Surrogate-model predictions for real and hypothetical materials (not simulated directly).

Within ML-r2SCAN with hybrid band edges, amorphous B0.6Ti0.4O1.7 on SiGe (remark: a learned potential made the glass; this method failed a lab check) is found to have a conduction band discontinuity (B0.6Ti0.4O1.7 relative to SiGe) of 1.20 eV.

The (10-1) surface of GdHfScO5 in C2 was studied in ML-r2SCAN, where its E_surf equals 1.15 J/m2.

Within ML-PBEsol, a (211)-oriented Yb3GaC surface in Pm-3m, cubic is found to have a vacuum work function of 2.93 eV.

Within ML-HSE06, the (100) surface of CaMnF4 in P4/nbm (from the bulk band edges) is found to have a valence band maximum below the vacuum level of 7.41 eV.